ML estimates for possibly hypothetical materials:

When Y2LiKFr4Cl12 (Pc) is calculated with ML-r²SCAN+rVV10, the hole mass is 7.3 m_e.

We ran ML-r2SCAN on Ta2Ge2O7 (Fd-3m) and found that its hole mass is 2.28 m_e.

When NiFeTi2O6 (C2/c) is calculated with ML-r²SCAN+U, the hole mass is 26.7 m_e.

We ran ML-r2SCAN on PaNdNa2O6 (P42/m) and found that its hole mass is 2.88 m_e.